The (010) surface of BaNiPd2 (space group Pc) was studied in ML-r2SCAN, where its surface energy per unit area equals 0.9 J/m^2.
the crystalline Os3Nb/SiO2 interface was studied in ML-r2SCAN (remark: a learned potential made the glass), where its unrelaxed work of separation equals 1.5 J/m^2.
LaPd3/ZnO(10-10) was studied in ML-r2SCAN, where its interfacial energy γ equals -0.8 J/m^2.
NaZr2N3 (space group Cmc2_1, #36) (300 K) was studied in ML-r2SCAN, where its monoisotopic lattice thermal conductivity equals 14 W/(m·K).
MnZn5 (space group Cmmm, #65) was studied in ML-r²SCAN, quasi-harmonic to first order, where its r2SCAN-calculated average linear thermal expansivity at T = 300 K equals 22 10⁻⁶/K.
the (010) MgCaTi2O6 surface (space group Amm2, #38) was studied in ML-r2SCAN, where its ionization energy equals 6.6 eV.
P-3m1 Ta2C(01-11) on R-3m CdCl2(0001) was studied in ML-r²SCAN+rVV10 with HSE06 band edges (remark: this method failed a lab check), where its electron injection barrier equals 0.3 eV.
Within ML-DD-r²SCANH with spin-orbit coupling, SrMg2SiGeAs4 (space group Imm2, #44) is found to have an estimated band gap Eg of 1.1 eV.
RuAl(110) on VN(110) (rock salt structure) was studied in ML-r²SCAN+rVV10 (remark: this method failed a lab check), where its interface separation energy equals 3.8 J/m^2.
Within ML-r2SCAN, TiFeZr2 (space group F-43m, #216) is found to have a compression modulus of 104 GPa.
Within ML-HSEsol, Mg3CdTe4 (space group P-43m, #215) is found to have an electronic dielectric constant of 5.5.
the (100) Cd3Tc3B13N13 surface (space group P2_1/m, #11) was studied in ML-r2SCAN, where its vacuum work function equals 4.0 eV.